# Output of a DFT surrogate (not first-principles results)

According to ML-r2SCAN, a neutral N vacancy in Hf12Mo4P3N21 [Pbca] (N-rich) has a formation energy of 1.41 eV.

According to ML-r2SCAN, a neutral V_{Te} center in ZrGeTe [No. 129] (Te-rich) has a formation energy of 3.09 eV.

At the ML-r²SCAN+rVV10 level, a neutral Te vacancy in Zn5Sc2Te8 [I-4m2] (Te-rich) shows a formation energy of 3.07 eV.

At the ML-r2SCAN level, a neutral V_{N} center in Ga9Sb8N [No. 1] (N-rich) shows a formation energy of 1.58 eV.